Estimates, from a fitted model

Columns: ML-estimated cell parameter c [Å]; ML-estimated bulk modulus [GPa]; ML-estimated thermal conductivity [W/mK]
ScV5.95Mn0.05Sn6 (P6/mmm, hexagonal): 8.5 122 3.5
F6 Mn1 Ti1 (R-3, rhombohedral): 15.7 13.4 2.2
Ga1 Hg1 La3 Se7 (P63, hexagonal): 6.8 52 0.61
Li8BiSn2 (R-3m): 19.0 29.0 12
Fe1 Nb1 O6 Zn2 (R3, rhombohedral): 12.6 187 3.0
Cl3 K1 Sc1 (P63cm, hexagonal): 10.2 22.1 3.2
Dion–Jacobson CsLaTa2O7: 16.8 79 1.6
LiCd0.3Al0.2Co0.375Fe0.125O2 (R-3m, rhombohedral): 16.5 136 3.0
Fe0.3Cr1.7B (I4/mcm, tetragonal): 5.6 256 22
Cs2Sn(AsS3)2 (P-3): 8.9 19.0 0.78
Bi16 Ce9 Cl3 (P63/m, hexagonal): 6.3 59 2.9
Co6 Si6 Sm1 (P6/mmm, hexagonal): 7.2 181 20
Ag1 K7 S16 W4 (P63mc, hexagonal): 11.1 17.5 1.0
La1 Mg1 Pb1 (P-62m, hexagonal): 5.2 49.5 2.1
Cu8.996Pd0.34Co0.7Sn2.964 (P63/m, hexagonal): 6.3 121 40
Ce2Ru4Co1.7Mg15.3 (I-42m, tetragonal): 7.7 68 2.4
Sc1 Sn6 Ti6 (P6/mmm, hexagonal): 7.3 106 5.4
Er2 Si2 Zn1 (P4/mbm, tetragonal): 4.23 96 17
Nb0.83Ta0.2Se2 (P-6m2, hexagonal): 17.5 48.9 4.1